Machine-learning estimates, not calculations

{"compound": "La(111) on PtSi(011)", "method": "ML-predicted r2SCAN+rVV10", "remark": "this method has passed no lab check, and failed one on pairs that react", "work of separation [J/m²]": 3.15}
{"compound": "FeRh(100) (Pm3̄m)/Cu₆Sn₅(001) (C2/c) stack", "method": "ML-predicted r2SCAN+rVV10", "work of separation [J/m²]": 3.16}
{"compound": "Ta(110) (Im3̄m)/MgPdF₆(112̄0) (R3̄) stack", "method": "ML-predicted r2SCAN+rVV10", "remark": "this method failed a lab check: work of separation", "work of separation [J/m²]": 5.48}
{"compound": "SrAg₅(0001) (P6/mmm)/GaPO₄(0001) (P3₁21) stack", "method": "ML-predicted r2SCAN+rVV10", "remark": "this method failed a lab check: work of separation", "work of separation [J/m²]": 2.28}
{"compound": "AlO₂H(100) (Pnma)/NdSe₂(100) (P2₁/c) stack", "method": "ML-predicted r2SCAN+rVV10", "work of separation [J/m²]": 0.62}
{"compound": "YGa₂(112̄0) (P6/mmm)/Bi₂Te₂S(0001) (R3̄m) stack", "method": "ML-predicted r2SCAN+rVV10", "remark": "this method failed a lab check: work of separation", "work of separation [J/m²]": 0.73}
{"compound": "Ta(110) on PbWO4(001) (scheelite structure)", "method": "ML-predicted r2SCAN+rVV10", "remark": "this method failed a lab check: a work of adhesion's change between two substrates", "work of separation [J/m²]": 1.87}
{"compound": "Fm-3m TaC(100) on Pm-3m ScRh3(110)", "method": "ML-predicted r2SCAN+rVV10", "work of separation [J/m²]": 3.42}
{"compound": "TmTl(111) (Pm3̄m)/Zr₂Ni(110) (I4/mcm) stack", "method": "ML-predicted r2SCAN+rVV10", "work of separation [J/m²]": 3.2}
{"compound": "Cd(0001) on Ti₂N(101)", "method": "ML-predicted r2SCAN+rVV10", "remark": "this method has passed no lab check, and failed one on pairs that react", "work of separation [J/m²]": 2.1}
{"compound": "I4/mcm CoSn2(110) on Fm-3m ZrB12(111)", "method": "ML-predicted r2SCAN+rVV10", "work of separation [J/m²]": 2.88}
{"compound": "Pm-3m LaAlO3(100) on Pca21 CoAsS(010)", "method": "ML-predicted r2SCAN+rVV10", "work of separation [J/m²]": 1.2}
{"compound": "Nb₂Se(001) (C2/m)/RhSi(110) (P2₁3) stack", "method": "ML-predicted r2SCAN+rVV10", "work of separation [J/m²]": 1.42}
{"compound": "WSi₂(001) (I4/mmm)/TaTe₂(201̄) (C2/m) stack", "method": "ML-predicted r2SCAN+rVV10", "work of separation [J/m²]": 0.94}
{"compound": "Mo₂N(100) (I4₁/amd)/MnAl(201) (P4/mmm) stack", "method": "ML-predicted r2SCAN+rVV10", "work of separation [J/m²]": 3.09}
{"compound": "Nb₂Se₃(101̄) (P2₁/m)/Li₂S(110) (Fm3̄m) stack", "method": "ML-predicted r2SCAN+rVV10", "remark": "this method failed a lab check: work of separation", "work of separation [J/m²]": 0.39}
{"compound": "K₂PtS₂(001) (Immm)/Sr₃BiN(110) (Pm3̄m) stack", "method": "ML-predicted r2SCAN+rVV10", "work of separation [J/m²]": 0.97}
{"compound": "CdS(110) (F4̄3m)/Ag₂O₃(110) (Fdd2) stack", "method": "ML-predicted r2SCAN+rVV10", "work of separation [J/m²]": 1.97}
{"compound": "P63/mcm Nb5N6(0001) on Fm-3m Li2Te(111)", "method": "ML-predicted r2SCAN+rVV10", "remark": "this method failed a lab check: work of separation", "work of separation [J/m²]": 1.74}
{"compound": "Nb(100) (Im3̄m)/HfPdSn(100) (F4̄3m) stack", "method": "ML-predicted r2SCAN+rVV10", "remark": "this method failed a lab check: work of separation", "work of separation [J/m²]": 3.03}
{"compound": "BaAg₅(112̄1) (P6/mmm)/MoO₂(101̄) (P2₁/c) stack", "method": "ML-predicted r2SCAN+rVV10", "work of separation [J/m²]": 1.32}
{"compound": "Pd(111) on NiGe(111)", "method": "ML-predicted r2SCAN+rVV10", "remark": "this method has passed no lab check, and failed one on pairs that react", "work of separation [J/m²]": 3.8}
{"compound": "Zn(0001) on ZnWO₄(010)", "method": "ML-predicted r2SCAN+rVV10", "remark": "this method failed a lab check: a work of adhesion's change between two substrates", "work of separation [J/m²]": 0.42}
{"compound": "Ba(110) on W₂C(111)", "method": "ML-predicted r2SCAN+rVV10", "remark": "this method has passed no lab check, and failed one on pairs that react", "work of separation [J/m²]": 2.01}